Estimates, from a fitted model

# ML-estimated specific resistance [μΩ-cm]; ML-estimated compression modulus [GPa]; ML-estimated thermal conductivity [W/(m K)]
Ge0.97In0.03Rh1.08 (P213) is 122, 170, 4.3
Nb$_2$Cu$_7$ is 23.8, 160, 34
SmB5.1Cl0.9 is 40.4, 130, 24
Cr$_2$SrFe$_2$N$_2$ is 176, 130, 5.0
Hf$_{0.75}$Cl$_{0.25}$ is 82, 110, 10
BeGa is 14.9, 90, 59
Sr$_8$Ga$_{27.72}$Si$_{18.28}$ is 62, 65, 15
BrFe$_6$Ga$_6$ is 138, 110, 6.1